These calculated values have been blurred a little, so none is exact

With approximate HSE06, we obtain for a defect pair of Nb replacing Hf and C replacing O (Nb_{Hf}–C_{O}) in monoclinic HfO2 a transition level above valence band (-1/-2) of 4.68 eV.